Output of a DFT surrogate:

Calculations on a (101)-oriented Ti2V2Ge3 surface (C2/m, no. 12) with ML-r²SCAN yield a workfunction of 4.34 eV.

Calculations on a (11-20)-oriented Cu9Ir3Pd7Au3 surface (R-3m, no. 166) with ML-r2SCAN+rVV10 yield a γ_surf of 2.02 J/m2.

Calculations on the neutral O vacancy (Vac_O) in In2VO4(PO4) (Amm2, no. 38) (O-rich) with ML-r²SCAN yield a formation energy of 3.92 eV.

Calculations on the (010) surface of ZnP2O6 (C2/c) (from the bulk band edges) with ML-r²SCAN yield an ionization potential (IP) of 10.07 eV.